| formula | method | minimum interfacial distance [Å] |
|---|---|---|
| AuSn(0001) [P6_3/mmc] on top of BeSe(100) [F-43m] | ML-r2SCAN+rVV10 | 2.37 |